Surrogate-model predictions

- tungstenite (S₂W) in P6₃/mmc, no. 194, defect pair of Ti at the W position and interstitial Li (Ti_{W}–Liᵢ): ML-HSE06 (remark: shallow levels aren't counted) ε(0/-) − Ev 0.17 eV
- diamond cubic Si, defect pair of interstitial Cu and a Si interstitial (Cuᵢ–Siᵢ): ML-estimated HSE06 (remark: shallow levels aren't counted) ε(+/0) − Ev 0.46 eV
- rhombohedral perovskite AlLaO₃, defect pair of K at the Al position and the Al vacancy (K_{Al}–V_{Al}): ML-predicted HSE06 (remark: shallow levels aren't counted) ε(0/-) − Ev 1.06 eV
- ordered Hf₀.₅Zr₀.₅O₂ in Pc, no. 7, defect pair of La at the Zr position and Sb at the Zr position (La_{Zr}–Sb_{Zr}), an ordered alloy: surrogate HSE06 (remark: shallow levels aren't counted) ε(2-/3-) − Ev 5.41 eV
- monoclinic O₂Zr in P2₁/c, no. 14, defect pair of Ge at the Zr position and interstitial Ni (Ge_{Zr}–Niᵢ): ML-predicted HSE06 (remark: shallow levels aren't counted) ε(2+/+) − Ev 2.18 eV
- monoclinic HfO2 in P21/c, As on Hf's site next to Ta on Hf's site: surrogate HSE06 (remark: shallow levels aren't counted) ε(2+/0) − Ev 3.1 eV
- 4H-CSi in P6₃mc, no. 186, defect pair of Cl at the C position and Ti at the Si position (Cl_{C}–Ti_{Si}): ML-predicted HSE06 (remark: shallow levels aren't counted) ε(0/-) − Ev 2.73 eV
- GaInO₄Zn in P2/m, no. 10, defect pair of Al at the Ga position and La at the Ga position (Al_{Ga}–La_{Ga}), an ordered alloy: ML-HSE06 (remark: shallow levels aren't counted) ε(+/0) − Ev 0.35 eV
- beta-Si3N4 in P63/m, S on N's site next to interstitial H: surrogate HSE06 (remark: shallow levels aren't counted) ε(2+/0) − Ev 2.28 eV
- θ-Al₂O₃ in C2/m, no. 12, defect pair of Sb at the Al position and Se at the O position (Sb_{Al}–Se_{O}): ML-estimated HSE06 (remark: shallow levels aren't counted) ε(2+/0) − Ev 3.74 eV
- zincite (OZn), defect pair of C at the O position and Ge at the Zn position (C_{O}–Ge_{Zn}): ML-predicted HSE06 (remark: shallow levels aren't counted) ε(2+/+) − Ev 0.71 eV
- wurtzite AlN in P63mc, Sr on Al's site next to interstitial Fe: estimated HSE06 (remark: shallow levels aren't counted) ε(+/0) − Ev 1.81 eV